formula & symmetry & case & functional & ionization energy [eV] \\
\hline
C16H12CrN2O4 (010) surface & P-1 & from the bulk band edges & ML-DFT-HSE06 & 5.70 \\
Zn2Mn(PO4)2 (13-1) surface & P21/c & from the bulk band edges & ML-r2SCAN+U & 6.96 \\
Al2SnTe & I-42d & (001) surface, from the bulk band edges & ML-r2SCAN+rVV10 & 5.08 \\
FePTe (010) surface & P21/c & from the bulk band edges & ML-DFT-HSE06 & 5.36 \\